Estimates, from a fitted model

# ML-estimated band gap [electronvolts]; ML-estimated ΔH_f [eV atom⁻¹]; ML-estimated average volume per atom [Å³]; ML-estimated electronic dielectric constant; ML-estimated shear modulus [GPa]
Li5 Nb1 P4 Sr1: 1.71 -0.9 18.73 7.2 29
SrBeSnO2.4Se1.6: 2.56 -2.1 19.11 4.21 29
Na1.2Cs0.8ZnGe2Se6: 2.33 -0.77 28.3 5.1 11
As1 Br1 Cu6 O5: 1.99 -0.78 13.70 5.0 23
B1 Ca1 Na1 O3: 6.05 -2.9 11.73 2.70 37
S6 Si1 Zn4: 3.60 -1.0 19.83 5.4 30
CaLa0.06Y1.94Te4: 1.49 -1.7 33.3 7.7 20
Sr2SnO3: 2.73 -2.6 17.94 4.58 34
As3 Nd3 O14 Zn2: 4.54 -2.5 13.09 3.50 48
CdTe0.51S0.49: 1.65 -0.61 28.8 6.3 16
Cd1 Ge1 Li2 Te4: 1.11 -0.57 30.1 7.1 11
Cd0.5Zn0.6S0.4Se0.5: 2.15 -0.78 23.5 5.9 23
MoS1.7Te0.3: 1.61 -0.9 18.85 13.1 38
Cs1 Cu2 Nb1 S4: 2.43 -1.0 25.2 4.86 15
Al2 Na2 Se6 Sn1: 2.36 -1.0 27.5 4.79 10
Li1.99Na0.01CdGeS4: 3.17 -1.0 21.2 4.56 18
Pr2 Sr1 Ta2 Te9: 0.33 -1.0 30.9 12.7 20
monoclinic B5 Na1 O9 Sr1 (P21/c, no. 14): 4.85 -2.8 11.20 2.50 28
Cr3 Fe1 S6: 0.74 -0.76 17.63 12.7 41
Zr0.6Ti0.4S3: 1.45 -1.5 19.53 7.9 27
Sr2CaC2O7 (P-421m): 6.53 -2.7 13.32 2.75 33
Cd5 Cr6 In6 Se27 Zn4: 1.45 -0.68 24.8 7.4 20
Cs3Bi0.83Sb1.17Br9: 2.39 -1.3 38.5 4.44 7.4
CoSi0.92Ge0.08N2: 2.38 -0.68 10.28 6.2 110